Calculated results with some random noise added

According to approximate hybrid DFT (HSE06), a Sn-for-In substitution neighboring an interstitial F atom in IGZO [P2/m, No. 10] (ordered mixed crystal) (remark: Sn_In–F_i(0) is lower with its parts further apart; Sn_In–F_i can rearrange into a lower defect; F_i can rearrange into a lower defect) has an Eb for neutral pair from neutral constituents (positive = bound) of 2.3 eV.
According to approximate DFT (r2SCAN), vacancy-assisted diffusion of substitutional Cl on S sites in bulk 2H-tungsten disulfide (q=+1) (remark: At the highest saddle the closed shell isn't the lowest electronic state) has an Em (along [1 0 0] and possibly other directions) of 3.3 eV.